Surrogate-model predictions

At the ML-predicted HSE06 hybrid DFT level, As on N's site next to interstitial vanadium (V, which isn't a vacancy) in wurtzite AlN in P63mc shows an association energy (As_N (q = 0) + vanadiumᵢ (q = 0) ⇌ (As_N-vanadiumᵢ) (q = 0), energy cost of separating the pair) of 0.61 eV.
According to estimated HSE06, a complex of Ca substituting for Hf and a N_i interstitial in monoclinic HfO2 has a defect-pair binding energy for Ca_Hf(0) + N_i(+3) → Ca_Hf–N_i(+3) of 1.04 eV.